Interstitial O in Li5NbO5 [C2/m] (in the growth that favours it most) was studied in ML-r2SCAN with HSE06 band edges (remark: further charges may be stable), where its formation energy with Fermi level at valence band top (charge 0) equals 1.86 eV.
C10H16Cl6 [C2/c] was studied in ML-r2SCAN+rVV10, where its gap slope with pressure equals -55 meV/GPa.